crystal & space group & case & method & remark & result \\
\hline
AlW gate on a-Al$_2$O$_3$, interfacial oxygen 2 nm⁻² & - & - & ML-r2SCAN & a learned potential made the glass & unrelaxed work of separation 2.14 J/m² \\
ordered Cd$_{0.2}$Zn$_{0.8}$Te & R3m, #160 & Te hopping between interstitial positions, path: the easiest & ML-r2SCAN on a learned potential's paths & - & migration barrier 0.15 eV \\
Nb$_2$OF$_8$ & P2/c, #13 & V$_{Nb}$, optimal growth conditions for forming the defect & ML-r2SCAN with HSE06 band edges & further charges may be stable & formation energy ΔE$_f$ with the Fermi level at the center of the bandgap 6.18 eV \\
ordered AgIn$_{0.5}$Al$_{0.5}$Se$_2$ & I$\bar{4}$, #82 & Si$_{Al}$, optimal growth conditions for forming the defect & ML-r2SCAN+rVV10 with HSE06 band edges & further charges may be stable & formation energy ΔE$_f$ with the Fermi level at the center of the bandgap 0.38 eV \\
crystalline Nb3Pd on amorphous SiO2 & - & - & ML-r2SCAN & a learned potential made the glass & unrelaxed work of separation 2.03 J/m² \\
SbPPb$_2$O$_7$ & P4/mmm, #123 & - & ML-r2SCAN & - & bulk modulus K 107 GPa \\
Be(0001) on Ni2B(101) (CuAl2 structure) & - & - & ML-r2SCAN+rVV10 & this method failed a lab check & work of separation 4.01 J/m² \\
bilayer PtPSe3 & - & - & ML-r2SCAN+rVV10 & this method failed a lab check & work of separation 0.301 J/m² \\
NbFeAs & Pnma, #62 & - & ML-r2SCAN & without LO-TO splitting & highest Γ-point phonon frequency 295 cm⁻¹ \\
N$_{0.52}$Al$_{0.48}$ glass (2.971 g/cc) & - & - & ML-r2SCAN+rVV10 & a learned potential made the glass & formation energy -1.40 eV per atom \\
Sc$_3$Ag$_3$Cu$_8$ & Immm, #71 & (123)-oriented surface & ML-r2SCAN & - & surface energy 1.39 J/m² \\
CdAlTaO5 & C2/c & W on Ta's site & ML-r2SCAN with HSE06 band edges & further charges may be stable & (1−/0) level relative to the valence band maximum 4.27 eV \\
Y$_{16}$Al$_4$In$_9$Ge$_3$ & P4mm, #99 & - & ML-r2SCAN & - & Drude plasma frequency 2.23 eV \\
amorphous Ti47Ta39Al14 oxide & - & - & ML-r2SCAN+rVV10 & a learned potential made the glass & Young's modulus E 106 GPa \\
SrGa$_2$As$_2$ & P2$_1$/c, #14 & (100)-oriented surface, from the bulk band edges & ML-r2SCAN+rVV10 & - & ionization potential 3.59 eV \\
ZrTa$_3$C$_4$ & Cmmm, #65 & - & ML-r2SCAN & - & shear modulus G 224 GPa \\